Approximate values from a learned model for materials that may not exist.

* cubic Li2Te(110)/cubic BaSnO3(100) heterojunction: ML-r2SCAN+rVV10 with HSE06 band edges barrier height for holes going from Li2Te to BaSnO3 2.59 eV
* Tl(0001)–Sr2TiO4(001) (K2NiF4 structure) interface: ML-r2SCAN+rVV10 (remark: this method failed a lab check) ideal work of separation (W_sep) 0.56 J/m²